Crystal & Symmetry & System & Method & Remark & Transition level ε(+1/0) measured from the VBM [eV] \\
\hline
Bi$_2$O$_2$Se (bismuth oxyselenide) & C2/c, monoclinic & Nb$_\text{O}$ & ML-HSE06 & further charges may be stable & 1.35 \\
CdS & F-43m & I on S's site & ML-HSE06 & further charges may be stable & 2.12 \\
orthorhombic trizirconium tetranitride & - & H$_\text{i}$ & ML-HSE06 & further charges may be stable & 1.97 \\
ZrO$_2$ (zirconium oxide) & P2$_1$/c, monoclinic & Zr$_\text{i}$ & ML-HSE06 & further charges may be stable & 4.46 \\
Ac$_2$Mg$_5$Al$_5$B$_3$O$_{20}$ & Cmm2, orthorhombic & F$_\text{O}$ & ML-HSE06 & further charges may be stable & 5.96 \\
YWN$_3$ & C2/c, monoclinic & H$_\text{i}$ & ML-HSE06 & further charges may be stable & 2.74 \\
GeO$_2$ (germanium oxide) & Pbcn, orthorhombic & H$_\text{i}$ & ML-r2SCAN with HSE06 band edges & further charges may be stable & 3.97 \\
ScOCl (scandium oxide chloride) & Pmmn, orthorhombic & Se$_\text{Cl}$ & ML-r2SCAN+rVV10 with HSE06 band edges & further charges may be stable & 2.00 \\